Y3Ag4GaS8 (space group R-3m)
functional: ML-r2SCAN+rVV10
CBM effective mass: 0.251 m_0

amorphous Fe68Si16Zr13Al3
functional: ML-r2SCAN meta-GGA
remark: a learned potential made the glass
ΔE_f: -0.11 eV atom⁻¹

trigonal Ho2O2Se(0001)/rhombohedral NaYS2(10-14) heterointerface
functional: ML-r2SCAN+rVV10 with HSE06 band edges
remark: 4f levels left out
barrier height for holes going from the film to the substrate: 0.83 eV

Mn2 O24 Pb1 Sr9 V6 (space group P21)
functional: ML-r2SCAN meta-GGA
CBM effective mass: 7.2 m_0

Br5 F2 Ga1 N2 (space group P21/c)
functional: ML-HSE06 hybrid DFT
electronic dielectric constant: 2.91

orthorhombic AgCu2PS4(010)/trigonal Pd3P2S8(0001)
functional: ML-r2SCAN+rVV10
remark: this method failed a lab check
interface separation energy: 0.18 J m⁻²

Mn6 Pt1 Ti5 (space group R-3m)
functional: ML-r2SCAN meta-GGA
unscreened plasma frequency: 2.99 eV

amorphous Si85B15 oxynitride with 56% N
functional: ML-r2SCAN+rVV10
remark: a learned potential made the glass
E-modulus: 162 GPa